ML estimates (not calculations).

Compound & Theory & Remark & Work of separation (WoS) [J/m²] \\
\hline
Ir(001)/CaF$_2$(111) interface & ML-r2SCAN+rVV10 & this method failed a lab check & 0.55 \\
Ru(0001)/V-terminated V$_3$Si(001) interface & ML-r2SCAN+rVV10 & this method failed a lab check & 5.06 \\
Sb(0001)/YPO$_4$(100) interface & ML-r2SCAN+rVV10 & this method failed a lab check & 0.33 \\
Os(0001)/RuO$_2$(101) interface & ML-r2SCAN+rVV10 & this method failed a lab check & 2.97 \\
CuPd(110)/Ti-terminated Ti$_2$AlC(0001) interface & ML-r2SCAN+rVV10 & this method failed a lab check & 4.95 \\
Ga(010)/Nb$_2$O$_5$(111) interface & ML-r2SCAN+rVV10 & this method failed a lab check & 0.76 \\
Ti(0001) on Mo-ended Mo3Si(110) (A15 structure) & ML-r2SCAN+rVV10 & this method failed a lab check & 4.91 \\
Au(001)/Ca-terminated CaSnO$_3$(010) interface & ML-r2SCAN+rVV10 & this method failed a lab check & 0.85 \\
Sn(100)/Ti-terminated Ti$_2$GaC(0001) interface & ML-r2SCAN+rVV10 & this method failed a lab check & 3.39 \\
Ir(111)/LaGaO$_3$(120) interface & ML-r2SCAN+rVV10 & this method failed a lab check & 1.48 \\
Sc(0001)/quartz-structured SiO$_2$(0001) interface & ML-r2SCAN+rVV10 & this method failed a lab check & 0.43 \\
Pd(001) on TaSi2(11−21) (C40 structure) & ML-r2SCAN+rVV10 & this method failed a lab check & 4.67 \\
Ni(111)/Ta-terminated Ta$_2$B(001) interface & ML-r2SCAN+rVV10 & this method failed a lab check & 5.38 \\
Ce(111)/tungsten carbide-structured TaN(10−10) interface & ML-r2SCAN+rVV10 & this method failed a lab check & 3.06 \\
Ni(001) on InTaO4(−111) (wolframite structure) & ML-r2SCAN+rVV10 & this method failed a lab check & 1.72 \\
Ni(111)/W-terminated W$_2$B(001) interface & ML-r2SCAN+rVV10 & this method failed a lab check & 5.55 \\
Ca(111)/tungsten carbide-structured TaN(10−10) interface & ML-r2SCAN+rVV10 & this method failed a lab check & 2.07 \\
Sn(100)/PbF$_2$(111) interface & ML-r2SCAN+rVV10 & this method failed a lab check & 0.38 \\
Cu(111)/HfSi$_2$(111) interface & ML-r2SCAN+rVV10 & this method failed a lab check & 2.77 \\
Pt$_3$Sn(111)/HfGeO$_4$(001) interface & ML-r2SCAN+rVV10 & this method failed a lab check & 0.78 \\
Cd(0001)/Mo$_2$C(110) interface & ML-r2SCAN+rVV10 & this method failed a lab check & 2.43 \\
Mg(0001)/Al-terminated LiAlO$_2$(101) interface & ML-r2SCAN+rVV10 & this method failed a lab check & 1.35 \\
Tl(0001)/Ni$_2$B(101) interface & ML-r2SCAN+rVV10 & this method failed a lab check & 2.13 \\
In(101)/KBr(110) interface & ML-r2SCAN+rVV10 & this method failed a lab check & 0.29 \\